Rough figures, taken from calculations and perturbed at random

With approximate HSE06, we obtain for a vacancy on the O site beside Nb substituting for Hf in monoclinic HfO2 a binding energy (positive if they attract) (Nb_Hf(-1) + v_O(-1) → Nb_Hf–v_O(-2)) of 0.91 eV.

Calculations on C substituting for Ga with C substituting for Ga as its nearest neighbour in hexagonal GaN with approximate HSE06 yield a transition level for +3/+2 relative to the VBM of 0.18 eV.

Calculations on the P-on-C substitution paired with a vacant C site at nearest-neighbour distance in 4H-SiC with approximate HSE06 yield a E_B (neutral) of 2.29 eV.

Calculations on Zn substituting for Al beside a Hf_Al substitution in alpha-Al2O3 in R-3c with approximate HSE06 yield a location of ε(0/-1) above the valence band edge of 7.53 eV.